| Crystal | Space group | Theory | Result |
|---|---|---|---|
| NiTiSc | Pnma | ML-DFT-r2SCAN | D(E_F) 0.67 per eV per atom |
| La2PdSi2 | C2/m | ML-DFT-r2SCAN | elastic stiffness C33 128 GPa |